Estimates from a network trained on simulations for known or invented materials (not first-principles results):

According to ML-HSE06+SOC, the junction between In$_{0.875}$Ga$_{0.125}$As and In$_{0.1875}$Al$_{0.8125}$As$_{0.625}$Sb$_{0.375}$, (001) orientation, at the in-plane lattice constant of InAs (remark: this method failed a lab check) has a CBO (second layer − the first layer) of 1.13 eV.
According to ML-HSE06+SOC, Zn0.5625Cd0.4375Se0.375Te0.625/Al0.25Ga0.75As0.625Sb0.375 on CdSe(001) (remark: this method failed a lab check) has a CBO (second layer − the first layer) of -0.17 eV.
At the ML-HSE06+SOC level, the junction between In$_{0.5}$Ga$_{0.5}$As$_{0.75}$P$_{0.25}$ and AlAs, (001) orientation, at the in-plane lattice constant of InP (remark: this method failed a lab check) shows a CBO (second layer − the first layer) of 0.48 eV.
According to ML-HSE06+SOC, the junction between CdTe and InAs$_{0.125}$P$_{0.875}$, (001) orientation, at the in-plane lattice constant of GaSb (remark: this method failed a lab check) has a CBO (second layer − the first layer) of -0.64 eV.
According to ML-HSE06+SOC, the junction between Ge$_{0.96875}$Sn$_{0.03125}$ and Ge, (001) orientation, at the in-plane lattice constant of Si (remark: this method failed a lab check) has a CBO (second layer − the first layer) of 0.03 eV.
At the ML-HSE06+SOC level, Si0.875Sn0.125/Si0.28125Ge0.71875 on GaAs(110) (remark: this method failed a lab check) shows a CBO (second layer − the first layer) of 0.28 eV.
At the ML-HSE06+SOC level, the junction between Al$_{0.25}$Ga$_{0.75}$N and In$_{0.125}$Al$_{0.375}$Ga$_{0.5}$N, (0001) orientation, at the in-plane lattice constant of GaN (remark: this method failed a lab check) shows a CBO (second layer − the first layer) of -0.24 eV.
According to ML-HSE06+SOC, the junction between InAs and Hg$_{0.375}$Mg$_{0.625}$S, (001) orientation, at the in-plane lattice constant of InP (remark: this method failed a lab check) has a CBO (second layer − the first layer) of 0.44 eV.